- Sr4MgSiTe2Se (P4/nmm, #129): ML-r2SCAN+rVV10 ΔE_f -1.57 eV per atom
- Rb2S2 (P-62m), O on S's site: ML-r2SCAN+rVV10 with HSE06 band edges (remark: further charges may be stable) acceptor level (0/-) above E_v 2.39 eV
- K2Ba7Ag3HgSb5 (Amm2, #38): ML-r2SCAN+rVV10 bulk modulus K 28.9 GPa
- SiO2/HfO2 (amorphous, oxide dipole layer with Lu/Ra = 50/50): ML-r2SCAN meta-GGA (remark: a learned potential made the glass; this method failed a lab check; the HfO2 is largely crystalline) change in threshold voltage -0.687 V
- LaYAg2Ge2 (P3m1, #156): ML-r2SCAN meta-GGA bulk modulus K 81 GPa
- BaHf3Mg2Cr6S18 (R3, #146): ML-r2SCAN meta-GGA valence-band hole effective mass 4.2 mₑ
- Sr3MgRu2O9 (P2_1/c, #14): ML-r2SCAN meta-GGA estimated energy gap 1.11 eV
- Mg2Be3Te5 (Cmc2_1, #36), point defect Cu_{i}: an ML model of the study of a defect (r2SCAN, against HSE06's band edges) (remark: further charges may be stable) defect formation enthalpy at mid-gap E_F under the growth conditions most favourable to the defect 1.50 eV
- ZnGeAs2 (I-42d), As vacancy: ML-HSE06 hybrid DFT (remark: further charges may be stable) acceptor level (0/-) above E_v 0.41 eV
- CuHfTi2S6 (0001) (P-31m, #162): ML-r2SCAN meta-GGA electron work function 4.61 eV
- Ge2As2Te5(0001)/Ba4Ta2O9(10-10) interface: ML-r2SCAN+rVV10 with HSE06 band edges valence band offset of Ge2As2Te5 with respect to Ba4Ta2O9 1.01 eV
- SrCa3Y2Ag6Pt2 (P4mm, #99): ML-r2SCAN, from the Fermi surface average plasma frequency ω_p 4.58 eV
- Cu2BeSiS4 (I-42m, #121), point defect P_{Si}: ML-HSE06 hybrid DFT (remark: further charges may be stable) donor level (+/0) above E_v 1.23 eV
- Sc6CuSnPt (Immm, #71): ML-r2SCAN meta-GGA estimated energy gap 0.00 eV
- a-ZrO2–crystalline OsNbC2 interface: ML-r2SCAN meta-GGA (remark: a learned potential made the glass) ideal work of separation with unrelaxed surfaces 1.62 J m-2
- Sc2Ru3Si5 (Ibam): ML-r2SCAN meta-GGA shear modulus G 85 GPa
- MnTiGeO5 (Pnma): ML-HSE06 hybrid DFT estimated energy gap 3.48 eV
- Y7AsS5 (Cmcm, #63): ML-r2SCAN meta-GGA (remark: without LO-TO splitting) highest-frequency Γ mode without LO–TO splitting 320 1/cm
- PbSe(100)/Mg3Sb2(10-11) interface: ML-r2SCAN+rVV10 with HSE06 band edges valence band offset of PbSe with respect to Mg3Sb2 -0.57 eV
- IrGa3Si4 (P4/mmm, #123): ML-r2SCAN meta-GGA shear modulus G 34.7 GPa
- RhCrF6 (R-3): ML-r2SCAN meta-GGA bulk modulus K 56 GPa
- In0.1875Ga0.8125As0.375Sb0.625/Al0.6875Ga0.3125Sb heterostructure grown on In0.25Al0.75Sb(001): ML-HSE06 + spin-orbit coupling (remark: this method failed a lab check) conduction band offset of Al0.6875Ga0.3125Sb with respect to In0.1875Ga0.8125As0.375Sb0.625 0.97 eV
- amorphous Al30.5Ba11.9O57.6: ML-r2SCAN+rVV10 (remark: a learned potential made the glass) Young's modulus of elasticity 80 GPa
- Th2PaGe4 (100) (I-42d, #122): ML-r2SCAN meta-GGA E_surf 1.23 J m-2
- GaAs0.3125P0.6875/Al0.1875Ga0.8125P on GaAs(001): ML-HSE06 + spin-orbit coupling (remark: this method failed a lab check) conduction band offset of Al0.1875Ga0.8125P with respect to GaAs0.3125P0.6875 -0.18 eV
- amorphous Mg54Ta46 oxynitride with 33% N: ML-r2SCAN meta-GGA (remark: a learned potential made the glass) estimated electronic band gap taking tail states into account 2.82 eV
- P4/nmm LaOCl(001) on F-43m CdS(100): ML-r2SCAN+rVV10 (remark: this method failed a lab check) work of separation 0.53 J m-2
- Y2OSe2 (010) (Cmc2_1, #36), from the bulk band edges: ML-HSE06 hybrid DFT ionization potential 6.66 eV
- ScZr3O (Pm-3m, #221), neutral point defect V_{O}, O-rich growth conditions: ML-r2SCAN meta-GGA formation energy 6.32 eV
- TmMoO4F (C2/m, #12), point defect In_{Tm}: ML-r2SCAN with HSE06 band edges (remark: further charges may be stable; 4f levels left out) acceptor level (0/-) above E_v 5.06 eV
- amorphous Hf78Ti13Ni9: ML-r2SCAN meta-GGA (remark: a learned potential made the glass; the modulus is about 15% above a fully relaxed glass's) Young's modulus of elasticity 86 GPa
- a-HfSiO4–NCa interface: ML-r2SCAN meta-GGA (remark: a learned potential made the glass; this method failed a lab check) EWF 3.77 eV